Machine-learning estimates, not calculations

At the ML-HSE06 level, the nearest-neighbour configuration of La at a site normally held by Si and a single Mn interstitial in c-Si (remark: shallow levels aren't counted) shows a thermodynamic +1/0 level above the valence band of 0.79 eV. At the estimated HSE06 level, O on N moving with a neighbouring V_N, q = +4 in β-Si3N4 shows an energy barrier for diffusion (excluding formation) of 3.3 eV. At the surrogate r2SCAN level, interstitial Se diffusion in Y2O3 (Ia-3) (bixbyite, charge -2) shows a migration barrier of 1.64 eV. At the surrogate HSE06 level, the Cd_Be-Cl_O complex in bromellite (BeO) shows a binding energy (positive if they attract) (Fermi level at mid-gap) of 0.47 eV. According to ML-predicted HSE06, a complex of an empty O lattice site and a single Li interstitial at nearest-neighbour separation in α-quartz SiO2 (remark: shallow levels aren't counted) has a +1/0 ionization level above the VBM of 5.91 eV. At the ML-predicted HSE06 level, the Sn_Zn-Cr_i complex in crystalline InGaZnO4, with Ga and Zn ordered in rows (remark: shallow levels aren't counted) shows a ε(+2/+1) above the valence band maximum of 2.88 eV. At the ML-HSE06 level, interstitial Co next to interstitial Zr in monoclinic ZrO2 shows a stabilization energy of the pair in Co_i(0) + Zr_i(+1) → Co_i–Zr_i(+1) of 0.73 eV. At the estimated HSE06 level, the I_O-N_O complex in wurtzite ZnO (P63mc) (remark: shallow levels aren't counted) shows a +3/+2 thermodynamic level (from VBM) of 0.01 eV. According to ML-HSE, the complex formed by an interstitial Li atom and an interstitial vanadium atom in m-HfO2 has a binding energy of the complex (Fermi level at the conduction band minimum, energy cost of separating the pair) of 0.37 eV. At the ML-predicted HSE06 level, O replacing a Se atom paired with substitutional Sc on the W sublattice in bulk 2H-WSe2 shows a neutral binding energy of 0.74 eV. According to ML-estimated HSE06, As on Ga's site next to N on O's site in monoclinic Ga2O3 has an equilibrium binding energy at the conduction band's bottom of 0.3 eV. At the estimated r²SCAN level, N-vacancy-assisted migration of N-site vanadium in rock-salt TiN (Fm3̄m) shows a migration barrier of 3.66 eV. At the estimated r2SCAN level, Cu migration by the vacancy mechanism in BN (F-43m) (zinc-blende, on B's site, paired with a vacancy of B, charge -5) shows an activation energy for migration of 2.91 eV. According to estimated HSE06, the nearest-neighbour configuration of a vacant O site and Na substituting for Hf in hafnon (HfSiO4) (remark: shallow levels aren't counted) has a ε(+2/+1) − E_V of 0.11 eV. At the ML-HSE06 level, the Ta_Al-N_i complex in zinc-blende AlAs (F-43m) shows an energy lowering upon pairing, Ta_Al(+2) + N_i(-1) → Ta_Al–N_i(+1) of 1.46 eV. At the estimated HSE06 level, Ta_int(+2) in bixbyite Sc2O3 shows a migration energy of 2.25 eV. According to ML-estimated HSE06, the Si_C-Cr_i complex in C (Fd-3m) (remark: shallow levels aren't counted) has a ε(+1/0) − E_V of 3.65 eV. According to estimated HSE06, the nearest-neighbour configuration of the Zr_Al substitutional defect and substitutional Be on the Al site in α-Al2O3 has a complex binding energy for total charge -2 of -0.04 eV. At the ML-estimated HSE06 level, a complex of Al at a site normally held by Si and the Ge-on-C substitution at nearest-neighbour separation in 4H-SiC shows a pair binding energy (Al_Si(-1) + Ge_C(0) → Al_Si–Ge_C(-1)) of -0.26 eV. At the ML-estimated HSE06 level, a Cu interstitial next to interstitial F in rutile GeO2 shows a defect-pair binding energy for Cu_i(+1) + F_i(-1) → Cu_i–F_i(0) of 0.9 eV. At the ML-hybrid DFT (HSE06) level, interstitial Fe next to interstitial vanadium (V, which isn't a vacancy) in bixbyite In2O3 (Ia-3) shows a binding energy (positive if they attract) (between neutral defects) of 0.48 eV. At the ML-estimated r2SCAN level, the interstitial Sb atom in the +5 charge state in YOF (R-3m) (rhombohedral) shows a kinetic barrier to long-range diffusion of 3.03 eV. According to ML-HSE06, an extra Fe atom between lattice sites as a nearest neighbour of W at a site normally held by Al in wurtzite AlN has a binding energy (positive if they attract) (W_Al(+1) + Fe_i(+1) → W_Al–Fe_i(+2)) of -0.02 eV. At the ML-r2SCAN level, Ag_Si with a neighbouring V_Si in NiSi (orthorhombic) shows a kinetic barrier to long-range diffusion of 1.8 eV. At the ML-estimated HSE06 level, a nearest-neighbor pair of an extra, interstitial nitrogen atom and an aluminum atom occupying a lanthanum site in A-La2O3 shows a charge-conserving binding energy for Al_La(0) + N_i(0) → Al_La–N_i(0) of 0.5 eV. At the ML-estimated HSE06 level, a single Mo atom replacing Ce adjacent to an interstitial H atom in fluorite CeO2 shows an association energy for Mo_Ce(-1) + H_i(+1) → Mo_Ce–H_i(0) of 0.58 eV. According to surrogate HSE06, substitutional Sn on the Zr sublattice paired with Te on the O site in zircon, ZrSiO4 has a binding energy (Fermi level at the valence band's top) of 0.34 eV. At the ML-HSE06 level, a Na atom at an interstitial site beside a N atom at an interstitial site in zinc-blende SiGe (F-43m) (an ordered alloy) shows a charge-conserving binding energy for N_i(-1) + Na_i(+1) → N_i–Na_i(0) of 0.88 eV. According to estimated HSE06, the Ba_Mg-Na_Mg pair in MgO (Fm-3m) (remark: shallow levels aren't counted) has an energy of the +1/0 transition above the valence band top of 0.44 eV. According to ML-HSE06, a complex of N substituting for As and Nb substituting for Ga at nearest-neighbour separation in zinc-blende GaAs has a binding energy when E_F lies at mid-gap of 0.44 eV. At the estimated HSE06 level, Al on Ti's site next to C on Ti's site in rutile TiO2 (P42/mnm) shows a complex binding energy for total charge +1 of 0.58 eV. According to surrogate HSE06, a single Ge atom replacing Mo paired with the F_S substitutional defect at nearest-neighbour distance in 2H-MoS2 (P63/mmc) (remark: shallow levels aren't counted) has a 0/-1 transition level relative to the CBM (downward) of 1.13 eV.